Machine-learning estimates, not calculations

With ML-estimated HSE06, we obtain for Fe replacing a Ti atom paired with substitutional Mg on the Ti sublattice in antiferrodistortive SrTiO3 a binding energy for all-neutral constituents of 0.34 eV. With ML-HSE06, we obtain for the 1NN complex of S substituting for O with Ta occupying one Y site in cubic Y2O3 [Ia-3] a binding energy (positive if they attract) (S_O(+2) + Ta_Y(+2) → S_O–Ta_Y(+4)) of -0.62 eV. Calculations on Ti on In's site next to interstitial Co in bixbyite In2O3 with ML-HSE06 yield a binding energy with the Fermi level at mid-gap of -0.6 eV. Calculations on P migration by the vacancy mechanism in NiSi2 [Fm-3m] (fluorite-type, on Ni's site, paired with a vacancy of Ni) with ML-estimated r2SCAN yield a migration energy of 2.67 eV. Calculations on Cu interstitial, q = +1 in orthorhombic YF3 with ML-r2SCAN yield a hopping barrier for long-range diffusion of 1.07 eV. With ML-estimated HSE06, we obtain for an extra, interstitial Li atom beside interstitial Fe in hexagonal La2O3 [P-3m1] a binding energy (positive if they attract) (Fe_i(+1) + Li_i(+1) → Fe_i–Li_i(+2)) of -0.02 eV. With ML-HSE06, we obtain for a complex of P at a Ga site and Re replacing a Ga atom in zinc-blende GaAs a pair binding energy for a Fermi level at the conduction band's bottom of 0.32 eV. Calculations on a complex of the Sr_Hf substitutional defect and B substituting for Hf at nearest-neighbour separation in monoclinic HfO2 with ML-HSE06 yield a binding energy (attraction positive) for B_Hf(-1) + Sr_Hf(0) → B_Hf–Sr_Hf(-1) of 2.15 eV. Calculations on scandium replacing a silicon atom next to a Zr_Si substitution in 4H-SiC with ML-estimated HSE06 yield a binding energy for all-neutral constituents of 0.01 eV. Calculations on the As_N-Si_Al pair in wurtzite AlN with ML-HSE06 yield an energy lowering upon pairing, As_N(+2) + Si_Al(+1) → As_N–Si_Al(+3) of -0.85 eV. With estimated HSE06, we obtain for La on Zr's site next to Se on O's site in monoclinic ZrO2 a binding energy (positive if they attract) (La_Zr(-1) + Se_O(+4) → La_Zr–Se_O(+3)) of 1.26 eV. Calculations on one Hf atom in place of a host Ti atom and C at a site normally held by Ti side by side in anatase TiO2 with ML-predicted HSE06 yield a fixed-charge binding energy (q = 0) of 0.15 eV. Calculations on interstitially diffusing N in charge state +3 in MgO [Fm-3m] (rock-salt) with ML-predicted r2SCAN yield a migration enthalpy of 1.27 eV. Calculations on interstitial Sr diffusion in SnO [P4/nmm] (tetragonal, charge +2) with estimated r2SCAN yield a migration barrier of 0.85 eV. With ML-HSE06, we obtain for a Cd atom occupying a Ga site paired with Ga in place of one N atom in wurtzite GaN [P63mc] a binding energy for all-neutral constituents of 2.56 eV. Calculations on interstitial K adjacent to an extra F atom between lattice sites in bulk 2H-WSe2 with estimated HSE06 yield a binding energy for all-neutral constituents of 2 eV.